Output of a DFT surrogate for known or invented materials:

hexagonal Hf3Al3C5(0001) on cubic V3Ge(111) by ML-r2SCAN+rVV10 → shortest distance across the interface 2.3 Å
Pm-3m Sr3SnO(110) on Cmcm NaB(010) by ML-r2SCAN+rVV10 → shortest distance across the interface 2.9 Å
lorándite TlAsS2(001) on cubic barium titanate (100) by ML-r2SCAN+rVV10 → shortest distance across the interface 2.5 Å
orthorhombic thallium fluoride (001) on indium monoselenide (0001) (P63/mmc) by ML-r2SCAN+rVV10 → shortest distance across the interface 3.4 Å
orthorhombic palladium monogermanide (011) on orthorhombic silicon diselenide (010) by ML-r2SCAN+rVV10 → shortest distance across the interface 2.7 Å
cubic lanthanum monosulfide (100) on tetragonal tellurium dioxide (100) by ML-r2SCAN+rVV10 → shortest distance across the interface 2.2 Å
hexagonal aluminum nitride (11-20) on hexagonal carbon(0001) by ML-r2SCAN+rVV10 → shortest distance across the interface 3.1 Å
Fd-3m Lu2Ti2O7(110) on Pnnm FeP2(101) by ML-r2SCAN+rVV10 → shortest distance across the interface 1.7 Å